# Surrogate-model predictions for possibly hypothetical materials (not first-principles results)

With ML-r2SCAN+rVV10, we obtain for Ca$_2$GaSbS$_5$ [Pnma, No. 62] an electron effective mass m* of 0.62 m0.